Machine-learning estimates, not calculations

[surrogate r2SCAN] BN in F-43m, diffusing K interstitials [+1], zinc-blende: diffusion barrier = 1.81 eV
[ML-predicted r2SCAN] hafnon, HfSiO4, interstitial Sb atoms with charge +1: migration barrier = 0.6 eV
[ML-predicted r2SCAN] SiC in P63mc, He on interstitial sites in the +2 charge state, 4H: diffusion barrier = 2.09 eV
[ML-predicted r2SCAN] NiSi2 in Fm-3m, Ga hopping via vacancies, fluorite-type, on Si's site, paired with a vacancy of Si: migration enthalpy = 1.75 eV
[ML-predicted r2SCAN] WSe2, interstitial Pd atom [+2], bulk 2H: hopping barrier for long-range diffusion = 1.14 eV
[estimated r2SCAN] BeO in P63mc, W migration by the interstitial mechanism, wurtzite, charge 0: migration energy = 1.79 eV
[estimated r2SCAN] LaAlO3, Ni in interstitial configuration in charge state 0, rhombohedral: rate-limiting migration barrier = 1.17 eV
[surrogate HSE06] bixbyite Y2O3, diffusing P interstitials, q = +5: migration energy = 2.94 eV